1. TiCrTh4 [P6/mmm], (0001) surface: ML-DFT-r2SCAN adsorption energy of NH3 by r2SCAN -0.92 eV
2. WC(10-11) (P-6m2) covered by Cu<sub>3</sub>Al(100) (Pmmn): ML-r2SCAN+rVV10 (remark: this method failed a lab check) work of separation 3.58 J/m²
3. Y<sub>2</sub>Nb<sub>3</sub>N<sub>3</sub>O<sub>6</sub> [C2/m, monoclinic]: ML-DFT-r2SCAN (remark: without LO-TO splitting) highest zone-center phonon frequency 890 cm-1
4. NaInSnS<sub>4</sub> [I-4, tetragonal]: ML-r2SCAN+rVV10 formation energy -0.78 eV/atom
5. MoGa(103) [P4/mmm, tetragonal]: ML-DFT-r2SCAN work function 4.43 eV
6. P42/n Zr3Si(110) on I4/mmm Bi2O2Se(103): ML-r2SCAN+rVV10 with HSE06 band edges (remark: this method failed a lab check) electron barrier -0.49 eV
7. BaSnO<sub>3</sub>(100) (Pm-3m) covered by BaSnO<sub>3</sub>(100) (Pm-3m), lattice match 2: ML-r2SCAN+rVV10 (remark: this method failed a lab check) work of separation 3.04 J/m²
8. Na2Te [Fm-3m], at 300 K: ML-DFT-r2SCAN isotopically pure lattice thermal conductivity 3.8 W/(m K)
9. Ba<sub>3</sub>P<sub>4</sub>O<sub>13</sub>(01-2) [P-1, triclinic], from the bulk band edges: ML-DFT-HSE06 ionization energy 7.76 eV
10. HgCa<sub>2</sub>F<sub>11</sub> [Ibam, orthorhombic]: ML-DFT-r2SCAN estimated band gap 0.42 eV
11. film of BaZrO<sub>3</sub>(100) (Pm-3m) on Ge(110) (Fd-3m): ML-r2SCAN+rVV10 with HSE06 band edges valence offset (film less substrate) -3.01 eV
12. NiCoMnF<sub>6</sub> [P4<sub>2</sub>nm, tetragonal], at 300 K: ML-r2SCAN+U isotopically pure lattice thermal conductivity 7.2 W/(m K)